formula  space group  case  functional  formation energy of a close antisite pair [eV]
BaScO(TlO3)  Pnma  Ba–Sc antisite pair, charge: 0  ML-r²SCAN  2.36
GdZn3O4  P3  Gd–Zn antisite pair, charge: 0  ML-r²SCAN  1.22
Sc2Rh3Ga9  C2/c  Sc–Ga antisite pair, charge: 0  ML-r²SCAN  1.79
Al8SbAs7  F-43m  As–Sb antisite pair, charge: 0  ML-r2SCAN+rVV10  -0.32
HoVO4  I41/amd  Ho–V antisite pair, charge: 0  ML-r²SCAN  6.59
In4GeSe4  Pa-3  Ge–In antisite pair, charge: 0  ML-r²SCAN  0.99
Mg4RhCu3  Pm  Mg–Cu antisite pair, charge: 0  ML-r²SCAN  0.42
W5TcAs12  P1  W–As antisite pair, charge: 0  ML-r²SCAN  4.17
Cu2Sn2O7  Cmc21  Cu–Sn antisite pair, charge: 0  ML-r²SCAN  1.26
Al3C  P21/c  C–Al antisite pair, charge: 0  ML-r²SCAN  4.73
AuSn  Pnma  Au and Sn on each other's sites, charge: 0  ML-r²SCAN  0.83
AcLaMg2Co2Si4  P-31m  Co–Si antisite pair, charge: 0  ML-r²SCAN  1.59